ML estimates for real and hypothetical materials (not simulated directly).

Calculations on PdSi [Pnma] with ML-DFT-r2SCAN yield a lowest plasma frequency of 4.96 eV. With ML-r2SCAN shifted to the HSE06 gap, we obtain for Nb₂BaCs₂O₇ [#139] an efficiency of an ideal solar cell 0.5 μm thick by direct absorption of 0.3 %. With ML-r2SCAN+U, we obtain for Mo₃GaRbO₈ [#186] a Young's modulus of 166 GPa. Calculations on the (10-1) surface of SrAs2P [P-1] with ML-r2SCAN+rVV10 yield a tensile surface stress averaged over directions of 0.46 N/m. With ML-DFT-r2SCAN, we obtain for WBaS₄ [#152] an electronic polarisability of 24.2 Å³ per formula unit. With ML-DFT-r2SCAN, we obtain for Ga₆Co₂Dy₅ [#166] a mean sound speed of 2.70 km/s. With ML-DFT-r2SCAN, we obtain for Zn₂Ac₂SbAsO₂ [#99] (at 300 K) a tunnelling percent of conductivity of 3.0. With ML-r2SCAN+rVV10, we obtain for CuAu₃(100) on an Y₅Si₃(101̄0) substrate a contact potential of 2.15 eV.